Machine-learning estimates, not calculations

ZnO, Ru on interstitial sites, q = +4, wurtzite | ML-estimated r2SCAN | hopping barrier for long-range diffusion 1.54 eV
In2O3 (Ia-3), Mn(In) diffusing via V(In) in the -2 charge state, bixbyite | ML-predicted HSE06 | rate-limiting migration barrier 2.19 eV
SiC, As interstitial with charge +1, 4H | surrogate r2SCAN | activation energy for migration 2.42 eV
TiO2, +1 state of mobile interstitial Ga, rutile | ML-estimated HSE06 | diffusion barrier 0.81 eV
ZnTe (F-43m), migration of interstitial tin, zinc-blende, charge 0 | estimated HSE06 | energy barrier for diffusion (excluding formation) 0.68 eV
GaSb, substitutional Ge on the Ga sublattice diffusing with a Ga vacancy in charge state 0, zinc-blende | ML-r2SCAN | hopping barrier for long-range diffusion 1.58 eV
Y2O3 (Ia-3), Ba_i carrying total charge +2, bixbyite | estimated HSE06 | migration barrier 1.78 eV
Ga2O3 (C2/m), H interstitial carrying total charge -1, β-phase | ML-HSE06 | activation energy for migration 1.03 eV
monoclinic HfO2, Pd_i, q = 0 | ML-r2SCAN | migration enthalpy 2.34 eV
ZnS (F-43m), -1 state of Ti_Zn with a neighbouring V_Zn, zinc-blende | ML-HSE06 | activation energy for migration 1.53 eV
CaF2 (Fm-3m), interstitial sulfur diffusion, fluorite-type, charge -2 | ML-predicted r2SCAN | migration barrier 1.12 eV
Ge, mobile interstitial Co in charge state +3, diamond-cubic | estimated r2SCAN | migration barrier 0.7 eV
AlAs (F-43m), W_i with charge 0, zinc-blende | ML-estimated r2SCAN | kinetic barrier to long-range diffusion 1.56 eV
La2O3, Cl atom at an interstitial site, q = +3, hexagonal | ML-predicted HSE06 | rate-limiting migration barrier 1.71 eV
rhombohedral LaAlO3, diffusing As interstitials [-1] | ML-predicted HSE06 | energy barrier for diffusion (excluding formation) 0.99 eV
HfSiO4 (I41/amd), Ru on interstitial sites in the 0 charge state, zircon-type | ML-HSE06 | migration barrier 0.67 eV
zinc-blende CdTe, W interstitial, q = +1 | ML-estimated r2SCAN | kinetic barrier to long-range diffusion 0.87 eV
α-Al2O3, Se_O–V_O pair, q = 0 | surrogate r2SCAN | migration barrier 4.78 eV
scandium oxide (Ia-3), vanadium interstitial migration, bixbyite, q = +5 | ML-HSE06 | migration barrier 1.99 eV
ZrSiO4 (I41/amd), interstitial La diffusion, zircon-type, charge +3 | ML-predicted HSE06 | hopping barrier for long-range diffusion 1.3 eV
monoclinic ZrO2, +1 state of the interstitial Au atom | ML-HSE06 | hopping barrier for long-range diffusion 2.22 eV
WS2 (P63/mmc), +3 state of Sb interstitial, bulk 2H | estimated HSE06 | activation energy for migration 1.57 eV
ZnSe (F-43m), Hf_Zn–V_Zn complex in the 0 charge state, zinc-blende | estimated r2SCAN | diffusion barrier 1.6 eV
GaN (P63mc), Te migration by the vacancy mechanism, wurtzite, on N's site, paired with a vacancy of N, charge 0 | surrogate HSE06 | kinetic barrier to long-range diffusion 4.74 eV